compound & symmetry & theory & resistivity times mean free path [×10⁻¹⁶ Ω m²] \\
\hline
ordered BaIn$_{0.5}$Al$_{1.5}$Ge$_{2}$ & P$\bar{4}$m2 & ML-DFT-r2SCAN & 19.7 \\